{"compound": "TlNdTe₂", "space_group": "#166", "method": "ML-r²SCAN and r²SCAN+rVV10", "electronic permittivity": 9.0}
{"compound": "In0.625Ga0.375Sb/AlSb on GaSb(001)", "method": "ML-HSE06+SOC", "remark": "this method failed a lab check", "electron barrier from the first layer into the second [eV]": 0.62}
{"compound": "SePdIn2", "space_group": "C2/m", "system": "neutral Pd vacancy, Pd-rich", "method": "ML-DFT-r2SCAN", "formation energy [eV]": 1.27}
{"compound": "Zr₈Al₄C₇S₅", "space_group": "#156", "method": "ML-DFT-HSE06", "estimated band gap [eV]": 0.00}
{"compound": "Lu3VTe4", "space_group": "Pm-3m", "method": "ML-r²SCAN+rVV10", "shear modulus [GPa]": 35.2}
{"compound": "CaBeS₂", "space_group": "#33", "system": "neutral S monovacancy, S-rich conditions", "method": "ML-DFT-r2SCAN", "formation energy [eV]": 4.69}
{"compound": "Cu₁₆Mo₈O₃₁S", "space_group": "#1", "method": "ML-DFT-r2SCAN", "bulk modulus [GPa]": 35.8}
{"compound": "GeSb₂Te₄(0001) on ZnSiO₃(110)", "method": "ML-r²SCAN+rVV10", "remark": "this method failed a lab check", "work of separation [J/m²]": 0.31}